ML-DFT (r2SCAN) predicts that HgNbO3 [C2/c] has an electronic permittivity by r2SCAN of 5.85.

ML-r2SCAN+rVV10 predicts that a hafnium ditelluride contact to single-layer molybdenum ditelluride has a unrelaxed work of separation of 0.27 J/m².

ML-hybrid DFT (HSE06) predicts that HgBeSn<sub>2</sub>P<sub>4</sub> [I-42m] has a predicted band gap of 1.10 eV.

ML-r2SCAN with hybrid band edges gives amorphous Ca<sub>2</sub>Ga<sub>2</sub>O<sub>5</sub>/silicon (remark: a learned potential made the glass; this method failed a lab check) an electron barrier of 0.58 eV.